Estimates from a network trained on simulations for real and hypothetical materials (not simulated directly).

La4AuAs in P21/m by ML-r2SCAN -> heat of formation -0.84 eV atom⁻¹
C14H15O22S4Fe3 in P-1 by ML-r2SCAN+rVV10 -> electron effective mass m* 20.1 mₑ
SrCaRu2O8 in P-3m1 by ML-HSE06 -> predicted E_gap 2.60 eV
rutile OsO2 by ML-r2SCAN (remark: without LO-TO splitting) -> highest-frequency Γ mode without LO–TO splitting 716 cm-1
W2C(101)–Pt(111) interface by ML-r2SCAN+rVV10 (remark: this method failed a lab check) -> interfacial cleavage energy 4.42 J m-2
stack of two ThTe3 monolayers by ML-r2SCAN+rVV10 (remark: this method failed a lab check) -> reversible work of separation per unit interface area 0.294 J m-2
CaScHf2ON3 (1 0 1) in P4/nmm by ML-r2SCAN -> work function 2.40 eV
Sb6Te12Pd10Au9 (8 0 -1) in C2/m by ML-r2SCAN+rVV10 -> work function 4.88 eV
a-(SiO2)0.773(Ta2O5)0.147(Sc2O3)0.08 by ML-HSE06 (remark: a learned potential made the glass) -> predicted bandgap with tail states 5.21 eV
NdIrSi (1 1 0) in P213 by ML-r2SCAN -> work function 2.85 eV
a-(SnO2)0.66(GeO2)0.21(WO3)0.13 by ML-r2SCAN+rVV10 (remark: a learned potential made the glass) -> Young's modulus (Y) 96 GPa
Er3Pd2Ag3 in I4/mmm, (110) surface by ML-RPBE -> E_ads of OOH (RPBE) 1.94 eV